# Properties predicted by machine learning (not first-principles results)

We ran ML-DFT-r2SCAN on the (11-22) facet of trigonal BaSiTeO6 in P312, #149 (from the bulk band edges) and found that its ionization potential (IP) is 7.23 eV.

When the (1 0 1) facet of tetragonal WHgSr2O6 in I4/m, #87 (from the bulk band edges) is calculated with ML-DFT-r2SCAN, the ionization potential (IP) is 4.90 eV.

When the (0 0 1) facet of monoclinic Hf2GeN4 in P21/m, #11 (from the bulk band edges) is calculated with ML-DFT-r2SCAN, the ionization potential (IP) is 5.94 eV.

When the (0 1 0) facet of monoclinic Na8TeSeO10 in P2/c, #13 (from the bulk band edges) is calculated with ML-DFT-r2SCAN, the ionization potential (IP) is 4.31 eV.

We ran ML-DFT-HSE06 on the (001) surface of SrAu2P4 in Fddd (from the bulk band edges) and found that its ionization potential (IP) is 3.02 eV.

When the (2 1 1) facet of tetragonal GaBeBO4 in I-4, #82 (from the bulk band edges) is calculated with ML-DFT-r2SCAN, the ionization potential (IP) is 8.23 eV.

We ran ML-DFT-HSE06 on the (1 0 1) facet of tetragonal GaZn2LiS4 in I-42m, #121 (from the bulk band edges) and found that its ionization potential (IP) is 6.83 eV.

We ran ML-DFT-r2SCAN on the (0 0 1) facet of triclinic Lu2NdCeO6 in P-1, #2 (from the bulk band edges) (remark: 4f levels left out) and found that its ionization potential (IP) is 2.69 eV.

When the (0 1 0) facet of monoclinic LaBiO4 in Cm, #8 (from the bulk band edges) is calculated with ML-DFT-r2SCAN, the ionization potential (IP) is 6.35 eV.

We ran ML-DFT-HSE06 on the (0 1 0) facet of orthorhombic Mg4Se3Te in Pmn21, #31 (from the bulk band edges) and found that its ionization potential (IP) is 6.64 eV.

We ran ML-DFT-HSE06 on the (10-14) facet of rhombohedral Ru2Ni2VOF13 in R-3, #148 (from the bulk band edges) and found that its ionization potential (IP) is 8.14 eV.

We ran ML-DFT-HSE06 on the (0 1 0) facet of monoclinic TaNaO3 in C2/m, #12 (from the bulk band edges) and found that its ionization potential (IP) is 7.18 eV.

When the (0001) facet of trigonal PtCaTeO6 in P-31c, #163 (from the bulk band edges) is calculated with ML-DFT-HSE06, the ionization potential (IP) is 5.65 eV.

When the (01-12) facet of delafossite CrCuO2 (from the bulk band edges) is calculated with ML-DFT-HSE06, the ionization potential (IP) is 5.66 eV.

We ran ML-DFT-HSE06 on the (001) surface of Sr2CuO2(CO3) in I4/m (from the bulk band edges) and found that its ionization potential (IP) is 5.02 eV.

We ran ML-r²SCAN+rVV10 on the (1 1 0) facet of monoclinic SnSi2O6 in C2/c, #15 (from the bulk band edges) and found that its ionization potential (IP) is 7.68 eV.

When the (12-32) facet of rhombohedral KAs2F7 in R32, #155 (from the bulk band edges) is calculated with ML-DFT-HSE06, the ionization potential (IP) is 8.08 eV.

When the (10-1) surface of Ge(SO3)2 in P21/c (from the bulk band edges) is calculated with ML-DFT-r2SCAN, the ionization potential (IP) is 8.72 eV.

When the (0 1 0) facet of orthorhombic CuO2N3 in Cmcm, #63 (from the bulk band edges) is calculated with ML-r²SCAN+rVV10, the ionization potential (IP) is 5.91 eV.

We ran ML-DFT-r2SCAN on the (0 0 1) facet of orthorhombic ZnSrO2 in Pnma, #62 (from the bulk band edges) and found that its ionization potential (IP) is 5.79 eV.

When the (2 1 0) facet of rocksalt MgO (from the bulk band edges) is calculated with ML-DFT-r2SCAN, the ionization potential (IP) is 5.56 eV.

When the (-1 1 1) facet of triclinic W4Y2O15 in P-1, #2 (from the bulk band edges) is calculated with ML-DFT-HSE06, the ionization potential (IP) is 8.85 eV.

When the (3-1-24) facet of rhombohedral NbAgO3 in R-3, #148 (from the bulk band edges) is calculated with ML-DFT-r2SCAN, the ionization potential (IP) is 6.59 eV.

We ran ML-r²SCAN+rVV10 on the (1 1 0) facet of orthorhombic Cd2MgS3 in Imm2, #44 (from the bulk band edges) and found that its ionization potential (IP) is 6.52 eV.